ML estimates (not first-principles results)

Sc₈RuV₇O₃₂ in C2 / ML-r2SCAN+U / bulk modulus 155 GPa
Cr₂SiSn₈IrO₁₆ in P4₂, (110) surface, from the bulk band edges / ML-HSE06 / ionization energy 4.98 eV
PdPtS₂ in P4₂/m, (100) surface / ML-r2SCAN / ionization energy 5.54 eV
CuZn(110)/diplatinum silicide (101) (ThH2 type) interface / ML-r2SCAN+rVV10 (remark: this method failed a lab check) / work of separation 2.73 J/m²
ScZn₂TaO₆ in Pc / ML-HSE06 / predicted band gap 4.95 eV
Au₄CuAl₃ in P4̄m2 / ML-r2SCAN / formation energy -0.29 eV/atom
ScNb₂C₃ in P6₃/mmc, (101̄0) surface / ML-r2SCAN / surface energy 2.18 J/m2
amorphous As19Se32Te49 / ML-r2SCAN+rVV10 (remark: a learned potential made the glass) / Young's modulus 17.0 GPa
Ti₃Fe₃C₂ in P6₃/mmc / ML-r2SCAN / shear modulus 102 GPa
As₀.₁₃Sb₀.₆₅Se₀.₂₂ glass / ML-r2SCAN+rVV10 (remark: a learned potential made the glass) / formation energy 0.03 eV/atom
Ag₅Ru₂O₆ in P3̄1m / ML-r2SCAN / formation energy -0.57 eV/atom
wurtzite-stannite Cu₂CdSiS₄, In_Cd center / ML-DD-RSH-CAM (remark: further charges may be stable) / transition level above valence band (0/-1) 2.27 eV
dimolybdenum nitride on top of boron phosphide (001) / ML-r2SCAN with HSE06 band edges (remark: this method failed a lab check) / electron barrier 1.26 eV
Ta₄Si₄Ag₂Mo₃Rh₅ in R3̄m / ML-r2SCAN / phonon-limited resistivity at 300 K 50 μΩ cm
tetragonal InGaP₂(100) [zincblende (110)]/orthorhombic Ca₂Ga₂O₅(010) interface / ML-r2SCAN+rVV10 with HSE06 band edges / valence offset (film less substrate) 2.23 eV
R-3c Al2O3(01-12) on R-3 ZnSnF6(11-20) / ML-r2SCAN+rVV10 with HSE06 band edges / valence offset (film less substrate) 1.83 eV
amorphous Ge60S29Te11 / ML-r2SCAN with HSE06's shift (remark: a learned potential made the glass; this method failed a lab check) / predicted Tauc gap 0.47 eV
Pd₂AgAl in P4/mmm / ML-r2SCAN / phonon-limited resistivity at 300 K 4.8 μΩ cm
Zn₀.₃₇Si₀.₂₉Te₀.₁₈W₀.₁₆O₁.₇₉ glass / ML-r2SCAN+rVV10 (remark: a learned potential made the glass) / Young's modulus 55 GPa
Ca₂Sc₅AgTe₈S₂ in P1 / ML-HSE06 / predicted band gap 0.99 eV
Ga₀.₇₅In₀.₂₅As/In₀.₅Al₀.₅As₀.₉₃₇₅Sb₀.₀₆₂₅ heterojunction (substrate: GaAs(001)) / ML-HSE06 + spin-orbit coupling (remark: this method failed a lab check) / electron barrier from the first layer into the second 0.31 eV
CsDy3Se5 in Pnma / ML-HSE06 (remark: 4f levels left out) / predicted band gap 2.35 eV
orthorhombic nickel germanide (011)/orthorhombic dicalcium stannide (100) interface / ML-r2SCAN+rVV10 with HSE06 band edges (remark: this method failed a lab check) / electron barrier 0.32 eV
Ga3Pt2Au in P4332, neutral Ga vacancy, Ga-rich / ML-r2SCAN / formation energy 1.14 eV
In₀.₈₁₂₅Al₀.₁₂₅Ga₀.₀₆₂₅As/Al₀.₇₅In₀.₂₅Sb heterojunction (substrate: GaSb(001)) / ML-HSE06 + spin-orbit coupling (remark: this method failed a lab check) / electron barrier from the first layer into the second 1.24 eV
YAuS₂ in Pnma, (001) surface / ML-r2SCAN / ionization energy 6.35 eV
In₀.₃₇₅Al₀.₆₂₅As₀.₆₂₅Sb₀.₃₇₅/In₀.₀₆₂₅Al₀.₉₃₇₅As₀.₅₆₂₅Sb₀.₄₃₇₅ heterojunction (substrate: GaSb(001)) / ML-HSE06 + spin-orbit coupling (remark: this method failed a lab check) / electron barrier from the first layer into the second 0.15 eV
Sr₂HfSe₄ in Cmmm / ML-r2SCAN / bulk modulus 39.1 GPa
C2H4ONF in P-1 / ML-r2SCAN+rVV10 / mean electron effective mass 3.8 m_e
amorphous Hf64La19Zr17 oxide / ML-r2SCAN+rVV10 (remark: a learned potential made the glass) / density 8.13 g/cm³
ZnAlGeN₃ in Pna2₁ / ML-r2SCAN / electronic permittivity 4.95
Mn₃GaSn₁₂Ru₆ in P4₂/nmc / ML-r2SCAN / predicted band gap 0.00 eV